We used a machine-learned model to estimate what the named method would give for every value below; these are not calculations or measurements. Some random noise has been added.

For a system consisting of a single Pd atom replacing Al immediately neighbouring substitutional Cl on the As site in zinc-blende AlAs, the ML-HSE06 pair binding strength (energy by which the neutral pair lies below its separate neutral constituents) is 1.4 eV.
The value we adopt for the ML-r2SCAN+rVV10 impurity-modified work of separation of Mo(110) deposited over H at an areal density of 9.0 nm^-2 on La2SiO5(-101) (X1 oxyorthosilicate structure) (remark: this method failed a lab check: a work of adhesion's change between two substrates) is about 0.8 J/m2.
The value we adopt for the ML-r2SCAN work of separation (relaxed, with the impurity staying on whichever surface gives the lower energy) of the Ag(001)/HfC(001) (rock salt structure) boundary decorated with 4.7 atoms of P per square nanometre (remark: not checked against measurements) is about 0.9 J/m2.
The short answer is that the ML-HSE06 neutral-pair binding energy for B substituting for Mo and a vacancy left by a missing S atom on neighbouring sites in monolayer MoS2 is 2.4 eV.
The short answer is that the ML-HSE06 complex binding energy (sum of the two neutral formation energies minus that of the neutral pair) for monolayer MoS2 with one B atom in place of a host Mo atom sitting right next to Be on the Mo sublattice is 1.3 eV.
As for an interface holding B at 6.8 atoms per nm² between Sn(100) and delafossite-type PdCoO2(01-12) (remark: not checked against measurements), the work of separation with ML-r2SCAN comes out at 0.8 J/m2.
Method: ML-HSE06; property: association energy (energy released on pairing, with all species neutral); structure: a defect pair in zinc-blende GaSb with substitutional C on the Sb site next to Bi substituting for Sb; value: -0.1 eV.
As for C at a site normally held by N in the first coordination shell of a single Bi atom replacing N in orthorhombic Si2N2O, the neutral-state binding energy with ML-HSE06 comes out at about 1.8 eV.
